Surrogate-model predictions

{"compound": "Im-3m Nb(110) on Pmmn TaNi3(010)", "method": "surrogate r2SCAN+rVV10", "work of interfacial separation [J/m^2]": 5}
{"compound": "perovskite Ti3AlC(111) on a rhombohedral Ni3C(01-12) substrate", "method": "surrogate r2SCAN+rVV10", "work of interfacial separation [J/m^2]": 4.75}
{"compound": "I-42d ZnSiAs2(100) on Fm-3m KF(100)", "method": "surrogate r2SCAN+rVV10", "work of interfacial separation [J/m^2]": 0.17}
{"compound": "CsCl-type YbIn(110) on a bcc Ta(100) substrate", "method": "surrogate r2SCAN+rVV10", "work of interfacial separation [J/m^2]": 2.7}